Estimates, from a fitted model

For each compound: ML-estimated formation energy [eV/at.]; ML-estimated average atomic volume [Å³]; ML-estimated melting point [K]; ML-estimated Debye temperature [K]; ML-estimated thermal conductivity k [W/(m K)]
SiTe3O8 = -1.61, 13.82, 1077, 323, 2.1
CdF12Mg3Pd = -2.89, 12.34, 1048, 403, 2.3
Fe5Lu3O12 = -2.56, 11.62, 1914, 487, 5.8
O6Pd2 = -0.18, 11.27, 851, 368, 13
B2Ir2O7 = -1.64, 9.21, 1534, 534, 22
Rh16S7 = -0.29, 14.43, 1485, 345, 7.6
Hg2Li = -0.33, 19.82, 644, 143, 39
Dy3Cu4Se6S2 = -1.24, 21.2, 1363, 223, 1.2
Zn2SiW2O10 = -2.29, 11.40, 1421, 389, 2.3
CeSn5 = -0.39, 26.9, 993, 199, 20
F4LiPr = -4.03, 12.65, 1150, 373, 3.7
YMo2 = 0.01, 19.76, 2055, 290, 24
Cu13O = -0.08, 11.73, 1298, 325, 100
FeNi2O = -0.62, 10.66, 1487, 368, 17
TeTi2O6 = -2.55, 12.15, 1505, 464, 2.2
Mn2MoO4 = -2.04, 11.82, 1682, 417, 3.8